Formula, Theory, Remark, Result
junction between β-(InxGa1−x)2O3 (x = 0.25) and β-(AlxGa1−x)2O3 (x = 0.125) on β-Al1.25In0.5Ga0.25O3(−201), an ML model of a dielectric-dependent hybrid+SOC, this method failed a lab check, conduction band discontinuity ΔEc (positive if higher in the second layer) 0.27 eV
Bi(0001) on Hf-ended SrHfO3(010) (orthorhombic perovskite structure), ML-r²SCAN+rVV10 with HSE06 band edges, -, n-type barrier height 3.12 eV